Neural-network predictions for real and hypothetical materials:

An O monovacancy in actinium magnesium rhenium oxide (AcMgReO6) (P312, trigonal) was studied in ML-r2SCAN with HSE06 band edges (remark: further charges may be stable), where its transition level above valence band (0/-1) equals 3.1 eV.
an Ag2Tc15Cu4GaZn2(20-21) slab (P6/mmm, hexagonal) was studied in ML-DFT-r2SCAN, where its work function equals 4.6 eV.
intermetallic Li2Al (Fmm2, orthorhombic) was studied in ML-DFT-r2SCAN, where its shear modulus equals 26 GPa.
Within ML-PBEsol + SOC, V18Cr8Ir5W14 (P3m1) is found to have a resistivity at 300 K of 20 μΩ cm.